Every entry in this file is a machine-learned estimate of what the listed functional would return, not a calculated or measured result. Some random noise has been added.

In ML-predicted DFT (r2SCAN), the separation energy per unit area (after relaxation, impurity kept on the side that minimizes the energy) associated with the interface between Pt(111) and Al₂SiO₅(001) containing carbon at a dose of 1.2e15 cm^-2 (remark: not checked against measurements) is about 0.8 J m⁻².
The value we adopt for the ML-predicted DFT (r2SCAN) segregation energy (minimum dopant energy over interface sites minus its energy within the semiconductor) of Zr₅Ge₃ on Si(110) with nitrogen at an interstitial site at the interface (remark: an idealized interface) is -2.02 eV.
For a system consisting of the F(O)-Taᵢ associate in quartz-type GeO₂, the ML-predicted hybrid DFT (HSE06) Eb for neutral pair from neutral constituents (isolated defects minus complex) is 0.5 eV.
With ML-predicted DFT (r2SCAN), the relaxed adhesion energy (work per area to split the interface, minimized over which surface keeps the impurity) for Bi(0001) on CoSi₂(111) with 13.9 atoms of aluminum per square nanometre where the two meet (remark: not checked against measurements) is 0.5 J m⁻².
In the case of an interface between Ho₂Si₂O₇ and Si(100) containing arsenic at a site normally held by Si (remark: an idealized interface; a learned potential made the glass), the segregation energy (minimum dopant energy over interface sites minus its energy within the semiconductor) from ML-predicted DFT (r2SCAN) is -0.9 eV.
The ML-predicted hybrid DFT (HSE06) number for the full dissociation energy (cost of separating the cluster into a vacancy and individual dopants, all neutral) of the Al3PV cluster in Si (elemental silicon) is 4.97 eV.
System: a complex of S in an interstitial position and La at a substitutional site in diamond-cubic germanium; functional: ML-predicted hybrid DFT (HSE06); complex binding energy (neutral pair from neutral constituents, positive if bound): about 2.1 eV.
Here the binding energy (positive if they attract) (between neutral defects) for the vanadium interstitial next to Ge-site Au in zinc-blende GeSi (an ordered alloy) is given by ML-predicted hybrid DFT (HSE06) as about 2.2 eV.
Modelling the Al_Si substitutional defect sitting between the Ni₂Si (Co2Si type) film and the SiGe(110) surface (remark: an idealized interface) with ML-predicted DFT (r2SCAN), one finds that the minimum segregation energy (interface minus semiconductor interior, at the most favourable site) is -0.81 eV.
Note on an interstitial nitrogen atom at the Nb/Si(100) interface (remark: an idealized interface): minimum segregation energy (interface minus semiconductor interior, at the most favourable site) with ML-predicted DFT (r2SCAN) is about -2.3 eV.
Note that the ML-predicted hybrid DFT (HSE06) Eb (neutral pair from neutral constituents, positive means attraction) for Ba on Ge's site next to interstitial Zr in zinc-blende SiGe (F-43m, an ordered alloy) is 2.4 eV.
The ML-predicted hybrid DFT (HSE06) data give the pair binding energy (positive = bound) for neutral pair from neutral constituents for a vanadium-for-Ge substitution paired with a P-for-Ge substitution in zinc-blende SiGe (alloy in an ordered configuration) as 0.9 eV.
The ML-predicted DFT (r2SCAN) functional places the segregation energy (best interface site versus semiconductor bulk, negative values favour pile-up) for a substitutional nitrogen atom sitting between the ZrGe film and the Si(100) surface (remark: an idealized interface) at about -3.0 eV.
In the case of Ca(111) on TiN(110) with 0.38 ML of boron between them (remark: not checked against measurements), the separation energy per unit area (after relaxation, impurity kept on the side that minimizes the energy) from ML-predicted DFT (r2SCAN) is 2.2 J m⁻².
The table lists the ML-predicted hybrid DFT (HSE06) pairing energy (neutral defects, energy cost of separating the pair) for the nitrogen-copper pair (N_Sb–Cu_i) in zincblende gallium antimonide (F-43m) as 0.6 eV.
For substitutional beryllium at the buried interface of Co-covered SiGe(110) (remark: an idealized interface), the minimum segregation energy (interface minus semiconductor interior, at the most favourable site) expected from ML-predicted DFT (r2SCAN) is -1.10 eV.
For the Fe–vacancy pair (Vac_Si–Fe_Si) in diamond cubic Si, ML-predicted hybrid DFT (HSE06) gives the complex binding energy (neutral defects, energy cost of separating the pair) as about 1.9 eV.
